* SnGeO2F4 (space group No. 2): ML-r2SCAN+rVV10 formation enthalpy -2.35 eV/atom
* Er21In3S4Cl8O28 (space group No. 146): ML-HSE06 hybrid DFT formation enthalpy -3.19 eV/atom
* Ca3(VO4)2 (space group No. 166), calculated at 300 K: ML-r2SCAN meta-GGA lattice thermal conductivity κl in the absence of isotopic disorder 1.62 W m⁻¹ K⁻¹
* amorphous Al43H30N15B12 at 2.081 g/cm³: ML-r2SCAN meta-GGA (remark: a learned potential made the glass) static dielectric constant ε0 9.6
* RuAs3 (space group No. 204): ML-r2SCAN meta-GGA predicted energy band gap 0.00 eV
* GaPSb (6.25% Sb)/Al0.5Ga0.5As0.125P0.875 on GaP(001): ML-HSE06 with spin–orbit coupling (remark: this method failed a lab check) ΔEv (GaP0.9375Sb0.0625 relative to Al0.5Ga0.5As0.125P0.875) 0.45 eV
* AgHg2AlTe4 (space group No. 121), Fe substitutional on Al, in the growth limit that most favours this defect: ML-r2SCAN+rVV10 with HSE06 band edges (remark: further charges may be stable) formation energy with the Fermi level at midgap 0.45 eV
* Cs2P22PtAu2 (space group Cmcm): ML-HSE06 hybrid DFT predicted energy band gap 1.37 eV
* ordered Zn0.75Mg0.25Te (space group No. 215), native Te interstitial: ML-r2SCAN with HSE06 band edges (remark: further charges may be stable) (+/0) level relative to the valence band maximum 0.40 eV
* CaSiF6 (space group R-3), (01-12) surface: ML-r2SCAN meta-GGA IP 9.55 eV
* Ca3TaNbO8 (space group P1): ML-HSE06 hybrid DFT predicted energy band gap 5.01 eV
* W3Se2S14 (space group P1): ML-HSEsol formation enthalpy -0.39 eV/atom
* Sm3Sc3Bi2O12 (space group No. 1): ML-r2SCAN+U (remark: without LO-TO splitting) ω_max(Γ) 650 1/cm
* V6NiGeRu5Rh4 (space group No. 119): ML-r2SCAN meta-GGA plasma frequency ωp 3.01 eV
* NiMoSi (space group Pnma): ML-r2SCAN meta-GGA plasma frequency ωp 2.04 eV
* In0.1875Al0.8125As0.125Sb0.875/Cd0.4375Mg0.5625Se0.75Te0.25 on GaSb(110): ML-HSE06 with spin–orbit coupling (remark: this method failed a lab check) ΔEv (In0.1875Al0.8125As0.125Sb0.875 relative to Cd0.4375Mg0.5625Se0.75Te0.25) 1.42 eV
* amorphous B0.48Ti0.29Ca0.23O1.53: ML-r2SCAN with HSE06's shift (remark: a learned potential made the glass; this method failed a lab check) predicted Tauc optical gap 4.42 eV
* CaBiSc2O6 (space group No. 146), (0001) surface: ML-r2SCAN meta-GGA IP 4.36 eV
* AgZr2O2(AsO4) (space group C2/c), (021) surface: ML-r2SCAN meta-GGA IP 5.94 eV
* BaMg2ZnSn (space group No. 11): ML-r2SCAN meta-GGA elastic shear modulus 23.3 GPa
* film of B1 KF(100) on β-Ta2N(10-10): ML-r2SCAN+rVV10 (remark: this method failed a lab check) work of separation 1.13 J m⁻²
* Na2ZnSnS4 (space group No. 121), calculated at 300 K: ML-r2SCAN meta-GGA lattice thermal conductivity κl in the absence of isotopic disorder 1.83 W m⁻¹ K⁻¹
* KMn(SeO3)F (space group No. 188): ML-r2SCAN+U and HSE06 electronic dielectric constant 2.60
* Y2GeO4Se (space group No. 57): ML-HSE06 hybrid DFT predicted energy band gap 3.13 eV